# Output of a DFT surrogate (not first-principles results)

ML-DFT-r2SCAN run on Sc2Mn12N7 [P-6, no. 174] finished: elastic constant C44 = 84.1 GPa